Estimates, from a fitted model

Table. ML-estimated enthalpy of formation from the elements [eV/atom].
HNO₃ | -0.43
F₁₉K₆RbZr₃ | -3.64
BrCl₂Na | -1.10
NdAg3S3 | -0.94
Ni₂O₄Ti | -2.13
CsF₄Yb | -3.87
Al₇KO₁₁ | -3.37
F₆IrSr | -2.61
CdBiS2I (space group C2/m) | -0.54
CeSc | -0.09
F₆H₂Se | -1.60
Cu₂GaTe₂ | -0.27
Se₅Zr₃ | -1.55
RbHgBr3 | -1.19
HfI₄O₁₄Ti | -1.28
Ba₀.₅₅Fe₀.₄₅O | -2.31